According to ML-r²SCAN, orthorhombic RhScZr2 [Immm] has a predicted band gap of 0.00 eV.
At the ML-r²SCAN level, orthorhombic C2Ca3LiN5 [Pmmm] shows a mean electron mass of 0.85 m_e.
At the ML-r2SCAN+rVV10 level, amorphous Ti0.53In0.29Ga0.18O1.77 (remark: a learned potential made the glass) shows a formation energy of -2.72 eV/atom.
According to ML-r²SCAN, a BeSc electrode on Al2O3 (remark: a learned potential made the glass; this method failed a lab check) has an effective work function of 3.44 eV.
According to ML-r2SCAN+rVV10, tetragonal Ag2GeTe4Zn [I-4] (at a temperature of 300 K) has an isotopically pure lattice thermal conductivity of 1.22 W/(m K).
According to ML-r2SCAN+rVV10, TlIrOI4 [C2/m] has an energy of formation of -0.42 eV/atom.
According to ML-r²SCAN, a stack with a mixed oxide of scandium (75%) and tungsten (25%) between amorphous SiO2 and amorphous HfO2 (remark: a learned potential made the glass; this method failed a lab check; the HfO2 is largely crystalline) has a threshold shift of -0.123 V.
At the ML-r²SCAN level, the (011) surface plane of orthorhombic C2MgTa [Pnma] shows a surface energy of 1.47 J/m2.